amorphous La2Ti2O7 on monolayer MoS2 by ML-r2SCAN with hybrid band edges (remark: a learned potential made the glass; this method failed a lab check) => ΔE_c (La₂Ti₂O₇ relative to MoS₂) 2.71 eV
amorphous Ta0.6Ge0.4O2.3 on monolayer MoS2 by ML-r2SCAN with hybrid band edges (remark: a learned potential made the glass; this method failed a lab check) => ΔE_c (Ta₀.₆Ge₀.₄O₂.₃ relative to MoS₂) 1.30 eV
amorphous Hf0.9Al0.1O1.95 on 4H-SiC by ML-r2SCAN with hybrid band edges (remark: a learned potential made the glass; this method failed a lab check) => ΔE_c (Hf₀.₉Al₀.₁O₁.₉₅ relative to 4H-SiC) 0.94 eV
amorphous Cu0.5Zr0.5O1.09N0.27 on monolayer WS2 by ML-r2SCAN with hybrid band edges (remark: a learned potential made the glass; this method failed a lab check) => ΔE_c (Cu₀.₅Zr₀.₅O₁.₀₉N₀.₂₇ relative to WS₂) 1.18 eV
amorphous Lu0.7Al0.3O1.5 on GaN by ML-r2SCAN with hybrid band edges (remark: a learned potential made the glass; this method failed a lab check) => ΔE_c (Lu₀.₇Al₀.₃O₁.₅ relative to GaN) 1.67 eV
In₂AsP with an a-Ga₀.₆Zr₀.₄O₁.₂₄N₀.₃₁ overlayer by ML-r2SCAN with hybrid band edges (remark: a learned potential made the glass; this method failed a lab check) => ΔE_c (Ga₀.₆Zr₀.₄O₁.₂₄N₀.₃₁ relative to In₂AsP) 1.87 eV
amorphous Ho0.7Y0.3O1.5 on GaN by ML-r2SCAN with hybrid band edges (remark: a learned potential made the glass; this method failed a lab check; 4f levels left out) => ΔE_c (Ho₀.₇Y₀.₃O₁.₅ relative to GaN) 1.29 eV
4H-SiC with an a-Ga₀.₈Al₀.₂O₁.₅ overlayer by ML-r2SCAN with hybrid band edges (remark: a learned potential made the glass; this method failed a lab check) => ΔE_c (Ga₀.₈Al₀.₂O₁.₅ relative to 4H-SiC) -0.76 eV
amorphous La0.6Nb0.4O1.9 on GaAs by ML-r2SCAN with hybrid band edges (remark: a learned potential made the glass; this method failed a lab check) => ΔE_c (La₀.₆Nb₀.₄O₁.₉ relative to GaAs) 1.59 eV
SiGe with an a-Si₀.₉Hf₀.₁O₂ overlayer by ML-r2SCAN with hybrid band edges (remark: a learned potential made the glass; this method failed a lab check) => ΔE_c (Si₀.₉Hf₀.₁O₂ relative to SiGe) 3.52 eV
InGaAs₂ with an a-Mg₀.₈Si₀.₂O₁.₂ overlayer by ML-r2SCAN with hybrid band edges (remark: a learned potential made the glass; this method failed a lab check) => ΔE_c (Mg₀.₈Si₀.₂O₁.₂ relative to InGaAs₂) 2.86 eV
4H-SiC with an a-In₀.₈Zr₀.₂O₁.₁₆N₀.₂₉ overlayer by ML-r2SCAN with hybrid band edges (remark: a learned potential made the glass; this method failed a lab check) => ΔE_c (In₀.₈Zr₀.₂O₁.₁₆N₀.₂₉ relative to 4H-SiC) -1.85 eV
amorphous Be0.6La0.4O1.03N0.11 on monolayer MoTe2 by ML-r2SCAN with hybrid band edges (remark: a learned potential made the glass; this method failed a lab check) => ΔE_c (Be₀.₆La₀.₄O₁.₀₃N₀.₁₁ relative to MoTe₂) 2.94 eV
monolayer WSe₂ with an a-Mg₂Sc₂O₅ overlayer by ML-r2SCAN with hybrid band edges (remark: a learned potential made the glass; this method failed a lab check) => ΔE_c (Mg₂Sc₂O₅ relative to WSe₂) 2.44 eV
GaN with an a-LaO₁.₀₉N₀.₂₇ overlayer by ML-r2SCAN with hybrid band edges (remark: a learned potential made the glass; this method failed a lab check) => ΔE_c (La₁O₁.₀₉N₀.₂₇ relative to GaN) 0.78 eV
amorphous Al0.8Dy0.2O1.5 on Si by ML-r2SCAN with hybrid band edges (remark: a learned potential made the glass; this method failed a lab check; 4f levels left out) => ΔE_c (Al₀.₈Dy₀.₂O₁.₅ relative to Si) 1.63 eV